Estimates, from a fitted model

# ML-estimated volume modulus [GPa]; ML-estimated mean atomic volume [Å³]; ML-estimated formation enthalpy [eV/at.]; ML-estimated melting point [kelvins]; ML-estimated thermal conductivity λ [W/mK]
Sn$_{4}$Pd$_{3}$ is 103, 20.2, -0.52, 1053, 27.2
Cr$_{4}$SrP$_{12}$ is 101, 15.47, -0.48, 1424, 4.55
SmCrSe3 is 84, 21.4, -1.41, 1644, 1.44
Rb$_{0.25}$Cs$_{0.75}$F is 26.2, 25.7, -2.87, 951, 0.69
Bi6Se is 37.7, 33.3, -0.09, 605, 4.26
Sn$_{0.98}$Al$_{0.02}$ is 50, 28.3, -0.04, 497, 37.5
Lu$_{0.6}$Y$_{1.4}$Mo$_{2}$O$_{7}$ is 163, 12.26, -2.91, 1909, 3.03
SnLiSi$_{2}$O$_{6}$ [C2/c, no. 15] is 103, 11.45, -2.72, 1617, 4.59
B$_{11}$H$_{4}$Se$_{3}$ is 27.0, 12.42, -0.16, 896, 9.2
FeZn$_{2}$O$_{3}$ is 150, 11.04, -1.69, 1727, 5.3
HfC$_{2}$ [I4/mmm, no. 139] is 210, 10.99, -0.44, 2993, 29.3
Ba$_{0.92}$Ni$_{4}$Sb$_{5.8}$Sn$_{6.2}$ is 85, 23.1, -0.32, 1069, 17.3
PbPdTb$_{2}$O$_{5}$ is 137, 14.02, -2.55, 1961, 1.75
Zr(SO3)2 is 32.5, 14.79, -2.13, 964, 3.68
Ni0.78Os0.22 is 245, 11.54, 0.03, 1667, 34.9
Mn$_{3}$As$_{5}$ is 57, 17.48, -0.28, 1081, 4.74